Surrogate-model predictions

{"compound": "C", "space_group": "Fd-3m", "system": "interstitial Fe diffusion, diamond-cubic, charge 0", "method": "ML-HSE06", "migration barrier [eV]": 1.39}